Estimates, from a fitted model

For each compound: ML-estimated band gap [electron volts]; ML-estimated enthalpy of formation [eV per atom]; ML-estimated thermal conductivity [W/(m K)]; ML-estimated modulus of elasticity [gigapascals]; ML-estimated Debye temperature [K]
Rb3CuI2Br3 = 2.28 -1.5 0.49 15.3 120
K2FeSn3Se8 = 1.48 -0.68 0.69 25.6 160
Li3.5Ag1.5PS4Cl2 = 3.28 -1.1 0.66 34.2 260
K4.7Na0.3GaO4 = 3.57 -1.8 1.4 41.3 300
NaAg3Se2 = 0.93 -0.42 0.36 35.0 170
hexagonal Zn1.685Ga1.768Al0.442S5 (P63mc) = 3.62 -1.0 2.8 77 320
Na3MgGe3BiSe10 = 1.75 -0.72 0.56 31.3 180
monoclinic Tb2Ni2O5 (C2/c) = 2.78 -2.7 3.2 192 420
CdSnTe3 = 0.80 -0.32 0.64 33.6 160
Ba2Zn0.4Ni0.6TeO6 = 3.38 -2.3 2.2 128 360
HfAg4Se4 = 1.40 -0.55 0.31 34.8 150
Ba3Gd0.6P4S16Y1.4 = 3.40 -1.4 1.0 42.7 250
KIn0.76Sb4.24S8 = 1.73 -0.49 0.76 33.7 200
Sc3Si6N10.5P0.5 = 3.58 -1.5 12 293 820
rhombohedral NaTb0.11Ho0.89Se2 (R-3m) = 3.03 -1.9 2.2 65 240
VBi(SO4)2 = 2.27 -1.7 1.7 74 340